Estimates for ideal, clean interfaces

estimated r2SCAN+rVV10 run on Ta(110) on B-ended ZrB2(0001) (aluminium diboride structure) (remark: this method has passed no lab check, and failed one on pairs that react) finished: ideal work of separation (W_sep) = 7.47 J/m2
estimated r2SCAN+rVV10 run on CsF(100) deposited on MgSb2O6(100) finished: separation work = 0.35 J/m2
estimated r2SCAN+rVV10 run on CuAu3(111) deposited on YOF(0001) (remark: this method failed a lab check: work of separation) finished: separation work = 0.44 J/m2
estimated r2SCAN+rVV10 run on CaCrO4(101) deposited on MgS(100) finished: separation work = 0.59 J/m2